Machine-learning estimates, not calculations

Calculations on C2/m Hf2Te(001) on Cmcm ZrGe2(001) with ML-predicted r2SCAN+rVV10 yield an interface separation energy of 1.73 J/m2. With ML-predicted r2SCAN+rVV10, we obtain for AgTaF6(001) covered by Rb2PtS2(001) an interface separation energy of 0.97 J/m2. Calculations on Pm-3m TiTc(100) on Fd-3m LiZn(111) with ML-predicted r2SCAN+rVV10 yield an interface separation energy of 2.63 J/m2. Calculations on Co2FeAl(111) covered by Gd2BiO2(101) with ML-predicted r2SCAN+rVV10 yield an interface separation energy of 2.5 J/m2. Calculations on ScRh3(111) covered by HgIn(01-12) with ML-predicted r2SCAN+rVV10 yield an interface separation energy of 2.65 J/m2. Calculations on the CuPd(110)/SnO2-terminated BaSnO3(001) interface with ML-predicted r2SCAN+rVV10 (remark: this method failed a lab check: a work of adhesion's change between two substrates) yield a work of interfacial separation per unit area of 1.82 J/m2. With ML-predicted r2SCAN+rVV10, we obtain for Ni3P(100) covered by Ac(100) an interface separation energy of 3.09 J/m2. With ML-predicted r2SCAN+rVV10, we obtain for LiGa(110) covered by Al(111) an interface separation energy of 1.29 J/m2. Calculations on Sr2SnS4(010) covered by TiTc(110) with ML-predicted r2SCAN+rVV10 (remark: this method failed a lab check: work of separation) yield an interface separation energy of 1.61 J/m2. With ML-predicted r2SCAN+rVV10, we obtain for Mo2N(101) covered by ScPd3(100) an interface separation energy of 3.79 J/m2. With ML-predicted r2SCAN+rVV10, we obtain for MgAl2O4(110) covered by LaScO3(100) an interface separation energy of 2.83 J/m2. With ML-predicted r2SCAN+rVV10, we obtain for TiO(20-1) covered by YGe(010) an interface separation energy of 2.43 J/m2. With ML-predicted r2SCAN+rVV10, we obtain for NdS2(100) covered by AlAs(100) an interface separation energy of 1.15 J/m2. Calculations on ZrSiO4(110) covered by TaNi2(001) with ML-predicted r2SCAN+rVV10 (remark: this method failed a lab check: work of separation) yield an interface separation energy of 1.3 J/m2. Calculations on Ag(110) covered by HfIr3(110) with ML-predicted r2SCAN+rVV10 yield an interface separation energy of 3.74 J/m2. With ML-predicted r2SCAN+rVV10, we obtain for TcP3(100) covered by V2O5(001) an interface separation energy of 0.8 J/m2. With ML-predicted r2SCAN+rVV10, we obtain for BaZrO3(110) covered by HoHg(110) (remark: this method failed a lab check: work of separation) an interface separation energy of 1.65 J/m2. Calculations on R-3m Bi(01-15) on R-3m RbDyO2(10-14) with ML-predicted r2SCAN+rVV10 (remark: this method failed a lab check: work of separation) yield an interface separation energy of 0.45 J/m2. Calculations on P63/mmc Hf3Al3C5(0001) on P6/mmm LaCu2(0001) with ML-predicted r2SCAN+rVV10 yield an interface separation energy of 3.09 J/m2. Calculations on P6/mmm NbB2(10-11) on Pm-3m Ni3Ge(111) with ML-predicted r2SCAN+rVV10 yield an interface separation energy of 3.57 J/m2. With ML-predicted r2SCAN+rVV10, we obtain for bcc W(110) covered by Pm(0001) an interface separation energy of 3.41 J/m2. Calculations on LuNiSb(100) covered by NaF(100) with ML-predicted r2SCAN+rVV10 yield an interface separation energy of 0.54 J/m2. With ML-predicted r2SCAN+rVV10, we obtain for Ta3Al2C(100) covered by Nb5Se4(100) an interface separation energy of 1.83 J/m2. Calculations on NbSb2(001) covered by Zr2Ni(211) with ML-predicted r2SCAN+rVV10 yield an interface separation energy of 3.19 J/m2. With ML-predicted r2SCAN+rVV10, we obtain for Pt6Si5(001) covered by hexagonal C(0001) an interface separation energy of 0.44 J/m2. Calculations on CdF2(110) covered by Gd2BiO2(001) with ML-predicted r2SCAN+rVV10 (remark: this method failed a lab check: work of separation) yield an interface separation energy of 2.9 J/m2. Calculations on BaAl2O4(10-10) covered by YbHg(111) with ML-predicted r2SCAN+rVV10 (remark: this method failed a lab check: work of separation) yield an interface separation energy of 1.96 J/m2. Calculations on I4/mmm Y2BiO2(001) on I4/mmm Bi2O2Se(103) with ML-predicted r2SCAN+rVV10 (remark: this method failed a lab check: work of separation) yield an interface separation energy of 2.36 J/m2. Calculations on Fe2O3(0001) covered by KNdS2(0001) with ML-predicted r2SCAN+rVV10 yield an interface separation energy of 0.82 J/m2. With ML-predicted r2SCAN+rVV10, we obtain for Ir(111) covered by Rh2P(100) an interface separation energy of 4.91 J/m2. Calculations on Ho2O2Se(0001) covered by BaAgSb(0001) with ML-predicted r2SCAN+rVV10 yield an interface separation energy of 0.35 J/m2. Calculations on TmTl(111) covered by YRh2(111) with ML-predicted r2SCAN+rVV10 yield an interface separation energy of 3.49 J/m2.